Within ML-r2SCAN, Hf3 Nb1 Ru2 (No. 123) is found to have a shear modulus G of 81 GPa.
Al2 Be1 S1 Te3 (No. 1) was studied in ML-r2SCAN+rVV10, where its mh equals 0.64 m_0.
Within an ML model of a dielectric-dependent hybrid with spin–orbit coupling, a calcium stannate/Na₀.₅K₀.₅TaO₃ heterostructure, (001) orientation, at the in-plane lattice constant of Sr₀.₅Pb₀.₅SnO₃ (remark: this method failed a lab check) is found to have a VBO (first layer relative to the second layer) of -0.64 eV.
Within ML-r2SCAN, glassy Zr-Si-B-O (cation ratio Zr:Si:B = 49:48:3) (remark: a learned potential made the glass) is found to have a static dielectric constant of 10.6.
Within an ML model of a dielectric-dependent hybrid with spin–orbit coupling, a calcium zirconate/strontium stannate heterostructure, (001) orientation, at the in-plane lattice constant of CaZrO₃ (remark: this method failed a lab check) is found to have a VBO (first layer relative to the second layer) of 0.27 eV.
Within ML-r2SCAN, amorphous Hf51Si25Y24 oxide (remark: a learned potential made the glass) is found to have a static dielectric constant of 14.5.
Within ML-r2SCAN, a-Si₀.₉₇Ta₀.₀₃O₁.₈₃₉N₀.₁₁₇ (remark: a learned potential made the glass) is found to have a predicted bandgap with tail states of 3.91 eV.
cubic YNiBi(110) grown on rhombohedral aluminum fluoride (011̄2) was studied in ML-r2SCAN+rVV10 (remark: this method failed a lab check), where its W_sep equals 0.74 J/m².
Au1 Hf1 Y2 (No. 38) was studied in ML-PBEsol, where its predicted electronic band gap equals 0.00 eV.
An isolated Ru impurity in bcc Mo was studied in ML-r2SCAN, where its solution energy relative to the elemental solute equals 0.60 eV.
Within ML-r2SCAN, an Al1 Ca1(101) slab (No. 57) is found to have a work function Φ of 2.83 eV.
Within ML-HSE06 with spin–orbit coupling, a Cd₀.₇₅Zn₀.₂₅Se/Zn₀.₇₅Mg₀.₂₅S₀.₁₂₅Te₀.₈₇₅ heterostructure, (110) orientation, at the in-plane lattice constant of GaSb (remark: this method failed a lab check) is found to have a VBO (first layer relative to the second layer) of -0.55 eV.